Estimates for ideal, clean interfaces

* tetragonal Nb5Ge3(110)/hexagonal NbSi2(10-11): surrogate r²SCAN+rVV10 work of separation W_sep 4 J/m2
* trigonal SrSb2O6(11-20)/orthorhombic YAlO3(110): surrogate r²SCAN+rVV10 work of separation W_sep 2.4 J/m2
* orthorhombic SrRuO3(010)/rhombohedral La4Ti3O12(10-14): surrogate r²SCAN+rVV10 (remark: this method failed a lab check: work of separation) work of separation W_sep 1.6 J/m2
* film of K(110) on Ta-ended TaN(10−12) (tungsten carbide structure): surrogate r²SCAN+rVV10 (remark: this method has passed no lab check, and failed one on pairs that react) work of separation W_sep 1.2 J/m2
* cubic LuRh2(110)/fcc Al(111): surrogate r²SCAN+rVV10 work of separation W_sep 3.9 J/m2
* perovskite LaRhO3(110)/rhombohedral LaAlO3(0001): surrogate r²SCAN+rVV10 work of separation W_sep 2.1 J/m2
* Pm-3m LiTl(110) on I4/mcm W5Si3(110): surrogate r²SCAN+rVV10 work of separation W_sep 2.2 J/m2
* film of V(110) on B-ended YB2(0001) (aluminium diboride type): surrogate r²SCAN+rVV10 (remark: this method has passed no lab check, and failed one on pairs that react) work of separation W_sep 7 J/m2
* fcc Au(111)/orthorhombic ZrTe5(010): surrogate r²SCAN+rVV10 work of separation W_sep 0.7 J/m2
* tetragonal W2B(101)/orthorhombic Ir2Si(010): surrogate r²SCAN+rVV10 work of separation W_sep 4.9 J/m2
* rhombohedral LiPb(01-12)/B2 HoMg(110): surrogate r²SCAN+rVV10 work of separation W_sep 1.4 J/m2
* fcc Cu(110)/monoclinic In2Ge2O7(010): surrogate r²SCAN+rVV10 (remark: this method failed a lab check: work of separation) work of separation W_sep 1.7 J/m2
* cubic TaIr3(111)/hexagonal Pd2Si(0001): surrogate r²SCAN+rVV10 work of separation W_sep 4 J/m2
* hexagonal Pt2B(0001)/SiO2(001) (I-42d): surrogate r²SCAN+rVV10 (remark: this method failed a lab check: work of separation) work of separation W_sep 1.5 J/m2
* Pm-3m FeNi3(111) on I4/mmm Pa(110): surrogate r²SCAN+rVV10 work of separation W_sep 5 J/m2
* rhombohedral Ti8C5(0001)/orthorhombic LaGaO3(110): surrogate r²SCAN+rVV10 (remark: this method failed a lab check: work of separation) work of separation W_sep 3 J/m2
* tetragonal Ti5Si4(100)/orthorhombic Ti3B4(001): surrogate r²SCAN+rVV10 work of separation W_sep 3.3 J/m2
* orthorhombic HfSi(110)/perovskite Ti3AlC(100): surrogate r²SCAN+rVV10 work of separation W_sep 3.1 J/m2
* AlB2-type ThNi2(10-11)/cubic YZn(110): surrogate r²SCAN+rVV10 work of separation W_sep 2.6 J/m2
* P-3m1 Cs2PtC2(10-10) on Fm-3m NaBr(110): surrogate r²SCAN+rVV10 work of separation W_sep 0.3 J/m2
* I41/amd TbVO4(100) on P42/nmc HfO2(101): surrogate r²SCAN+rVV10 work of separation W_sep 1.4 J/m2
* P4/mmm TiAlN2(110) [rock salt (100)] on Pm-3m BaSnO3(110): surrogate r²SCAN+rVV10 (remark: this method failed a lab check: work of separation) work of separation W_sep 2.6 J/m2
* tetragonal BaS3(100)/tetragonal Sr4As2O(001): surrogate r²SCAN+rVV10 work of separation W_sep 0.9 J/m2
* film of Ta(110) on Si2N2O(010) (sinoite type): surrogate r²SCAN+rVV10 (remark: this method failed its lab check) work of separation W_sep 2.9 J/m2
* cubic AcH2(111)/orthorhombic TiGe2(001): surrogate r²SCAN+rVV10 work of separation W_sep 1.8 J/m2
* B2 TiRe(111)/hexagonal V2AlC(0001): surrogate r²SCAN+rVV10 work of separation W_sep 5.3 J/m2
* fcc Co(111)/hexagonal SrAgP(10-12): surrogate r²SCAN+rVV10 (remark: this method failed a lab check: work of separation) work of separation W_sep 2.1 J/m2
* monoclinic Ir4Si5(001)/fcc Au(100): surrogate r²SCAN+rVV10 work of separation W_sep 2.8 J/m2
* cubic ScAs(100)/orthorhombic Ru2Si(001): surrogate r²SCAN+rVV10 work of separation W_sep 2.2 J/m2
* tetragonal CrO2(100)/trigonal HfS2(0001): surrogate r²SCAN+rVV10 (remark: this method failed a lab check: work of separation) work of separation W_sep 0.4 J/m2
* hexagonal Tb(0001)/orthorhombic MgTi2O5(001): surrogate r²SCAN+rVV10 (remark: this method failed a lab check: work of separation) work of separation W_sep 2.4 J/m2
* orthorhombic AlO2H(100)/tetragonal Na2HgO2(110): surrogate r²SCAN+rVV10 work of separation W_sep 0.6 J/m2